Approximate values from a learned model for real and hypothetical materials

Calculations on a neutral N vacancy in HfTaN (P4/nmm) (N-rich) with ML-DFT-r2SCAN yield a defect formation energy of 3.75 eV.
Calculations on In3SiSnF10 (C2/m) with ML-DFT-r2SCAN yield a static ε_r of 25.4.
With ML-r2SCAN+rVV10 with HSE06 band edges, we obtain for TiN(100) on a Li3Sb(100) substrate (remark: this method failed a lab check) an n-type Schottky barrier height of 0.79 eV.
With ML-r2SCAN+rVV10, we obtain for a (01-12) slab of ordered In0.0625Ga0.9375As (P3m1) an E_surf of 0.77 J/m².
With ML-r2SCAN+rVV10, we obtain for Li12RhZn6 (R-3) an estimated band gap of 0.00 eV.
Calculations on CdV7F16 (R3) with ML-r2SCAN+U (remark: without LO-TO splitting) yield a highest Γ-point phonon frequency of 476 1/cm.
Calculations on the a-LaGaO3/GaN interface with ML-r2SCAN with hybrid band edges (remark: a learned potential made the glass; this method failed a lab check) yield an E_c(LaGaO3) - E_c(GaN) of 1.30 eV.
Calculations on Cd3AlPS3 (C2221) with ML-DFT-r2SCAN yield a formation enthalpy of -0.78 eV atom⁻¹.
Calculations on a (210) slab of Ni2Zn3Si (Fd-3m) with ML-RPBE yield an E_ads(S) from RPBE of -1.32 eV.
With ML-vdW-DF-cx, we obtain for PtSeCl (P4_2/mmc) an estimated band gap of 0.00 eV.
With ML-DFT-HSE06, we obtain for a (100) slab of SmAgSe2 (I4_1md) (from the bulk band edges) (remark: 4f levels left out) a VBM depth below vacuum of 5.09 eV.
Calculations on Ag2MgGeTe2O2 (Cc) with ML-HSE06+D3 yield an estimated band gap of 1.10 eV.